Estimated by a model fitted to DFT

formula	theory	remark	work of separation [J/m²]
body-centered cubic Li (100)/orthorhombic BaZnF4 (010) interface	ML-r2SCAN+rVV10	this method failed a lab check: work of separation	0.66
hexagonal C (0001)/cubic Mg3NF3 (100) interface	ML-r2SCAN+rVV10	this method failed a lab check: work of separation	0.39